# Predictions of a model fitted to DFT for known or invented materials

ML-r²SCAN+rVV10 predicts that the (114) surface of mercury thiogallate (HgGa₂S₄) [I-4] has a surface energy of 0.7 J m-2.
ML-r2SCAN predicts that the (010) surface of ZnTi₂Sc₆ [Immm] has a surface energy of 1.4 J m-2.
ML-r2SCAN predicts that the (001) surface of In₃ScSrN₈ [P2₁/c] has a surface energy of 0.7 J m-2.
ML-r2SCAN gives the (041) surface of CeSiO [Cmcm] a surface energy of 0.8 J m-2.
ML-r2SCAN predicts that the (100) surface of Ba12La3Hf2Nb3O28 [Fm-3m] has a surface energy of 0.8 J m-2.
ML-PBEsol predicts that the (100) surface of CaCu4Ag [F-43m] has a surface energy of 1.3 J m-2.
ML-r2SCAN gives the (1-10) surface of Pb₄IrMg₁₂ [P-1] a surface energy of 0.6 J m-2.
ML-r2SCAN gives the (03-1) surface of TbPd2Si2 [P1] a surface energy of 1.4 J m-2.